Surrogate-model predictions

{"formula": "c-Si", "case": "complex of interstitial Na and interstitial Co", "xc": "ML-estimated HSE06 hybrid DFT", "binding energy (positive if they attract) (between neutral defects) [eV]": 0.23}
{"formula": "InGaZnO4", "sg": "P2/m", "case": "B on In's site next to Si on Ga's site, an ordered alloy", "xc": "ML-HSE06 hybrid DFT", "binding energy (positive if they attract) (B_In(0) + Si_Ga(+1) → B_In–Si_Ga(+1)) [eV]": 0.17}
{"formula": "tetragonal SrTiO3", "sg": "I4/mcm, no. 140", "case": "complex of interstitial Ni and Li at the Sr position", "xc": "ML-HSE06 hybrid DFT", "remark": "shallow levels aren't counted", "transition level above valence band (+2/+1) [eV]": 0.36}
{"formula": "rhombohedral YOF", "case": "Pt_{i} migration, charge state 0", "xc": "ML-predicted r2SCAN meta-GGA", "migration barrier [eV]": 1.53}
{"formula": "3C-SiC", "case": "Mo_{i} migration, charge state +2", "xc": "surrogate r2SCAN meta-GGA", "migration barrier [eV]": 2.24}
{"formula": "wurtzite GaN", "case": "complex of interstitial C and Cl at the N position", "xc": "surrogate HSE06 hybrid DFT", "binding energy (positive if they attract) (between neutral defects) [eV]": 1.69}
{"formula": "CdTe", "sg": "F-43m", "case": "Be migration by the interstitial mechanism, zinc-blende, charge 0", "xc": "estimated HSE06 hybrid DFT", "migration barrier [eV]": 0.69}
{"formula": "h-BN", "sg": "P63/mmc", "case": "Al on B's site next to interstitial K", "xc": "surrogate HSE06 hybrid DFT", "binding energy (positive if they attract) (Al_B(0) + K_i(+1) → Al_B–K_i(+1)) [eV]": 0.57}
{"formula": "wurtzite BeO", "sg": "P63mc", "case": "La on Be's site next to Li on Be's site", "xc": "ML-estimated HSE06 hybrid DFT", "remark": "shallow levels aren't counted", "transition level above valence band (0/-2) [eV]": 8.63}
{"formula": "zinc blende Si0.5Ge0.5", "case": "complex of interstitial O and N at the Ge position, an ordered alloy", "xc": "ML-HSE06 hybrid DFT", "binding energy (positive if they attract) (between neutral defects) [eV]": 0.88}
{"formula": "beta-Si3N4", "sg": "P63/m", "case": "Be on Si's site next to Na on Si's site", "xc": "surrogate HSE06 hybrid DFT", "binding energy (positive if they attract) (Be_Si(-2) + Na_Si(-1) → Be_Si–Na_Si(-3)) [eV]": -0.15}
{"formula": "α-Al2O3", "sg": "R-3c, no. 167", "case": "complex of interstitial Co and Ga at the Al position", "xc": "ML-HSE06 hybrid DFT", "remark": "shallow levels aren't counted", "transition level below conduction band (+3/+2) [eV]": 7.13}
{"formula": "HfZrO4", "sg": "Pc", "case": "Ge on Zr's site next to interstitial O, an ordered alloy", "xc": "surrogate HSE06 hybrid DFT", "remark": "shallow levels aren't counted", "transition level above valence band (+2/0) [eV]": 1.03}
{"formula": "cubic CeO2", "case": "complex of F at the O position and Cd at the Ce position", "xc": "ML-estimated HSE06 hybrid DFT", "binding energy (positive if they attract) (between neutral defects) [eV]": 3.13}
{"formula": "cubic diamond (C)", "case": "complex of interstitial vanadium and interstitial F", "xc": "ML-HSE06 hybrid DFT", "remark": "shallow levels aren't counted", "transition level above valence band (0/-1) [eV]": 4.62}
{"formula": "rutile SnO2", "sg": "P42/mnm", "case": "Sb on Sn's site next to interstitial Cl", "xc": "surrogate HSE06 hybrid DFT", "remark": "shallow levels aren't counted", "transition level above valence band (+2/+1) [eV]": 2.83}
{"formula": "wurtzite AlN", "case": "complex of P at the Al position and Ge at the Al position", "xc": "ML-predicted HSE06 hybrid DFT", "binding energy (positive if they attract) (Ge_Al(+1) + P_Al(0) → Ge_Al–P_Al(+1)) [eV]": 0.38}
{"formula": "wurtzite ZnO", "case": "Ni_{i} migration, charge state +1", "xc": "ML-predicted r2SCAN meta-GGA", "migration barrier [eV]": 0.45}
{"formula": "monoclinic HfO2", "sg": "P21/c, no. 14", "case": "complex of Sn at the Hf position and Lu at the Hf position", "xc": "ML-estimated HSE06 hybrid DFT", "binding energy (positive if they attract) (Lu_Hf(0) + Sn_Hf(0) → Lu_Hf–Sn_Hf(0)) [eV]": 0.15}
{"formula": "diamond-cubic Ge", "sg": "Fd-3m, no. 227", "case": "complex of Zn on a lattice site and Ag on a lattice site", "xc": "surrogate HSE06 hybrid DFT", "remark": "shallow levels aren't counted", "transition level below conduction band (0/-1) [eV]": 0.66}
{"formula": "GeO2", "sg": "P3121", "case": "Cr migration by the interstitial mechanism, α-quartz, charge +4", "xc": "ML-predicted r2SCAN meta-GGA", "migration barrier [eV]": 1.09}
{"formula": "bixbyite Y2O3", "case": "As_{i} migration, charge state +1", "xc": "ML-predicted r2SCAN meta-GGA", "migration barrier [eV]": 1.06}
{"formula": "hexagonal La2O3", "sg": "P-3m1", "case": "Ag on La's site next to interstitial Cr", "xc": "estimated HSE06 hybrid DFT", "binding energy (positive if they attract) (Ag_La(-2) + Cr_i(+3) → Ag_La–Cr_i(+1)) [eV]": 1.88}
{"formula": "monoclinic ZrO2", "sg": "P21/c", "case": "I on O's site next to interstitial O", "xc": "ML-estimated HSE06 hybrid DFT", "binding energy (positive if they attract) (Fermi level at mid-gap) [eV]": 1.08}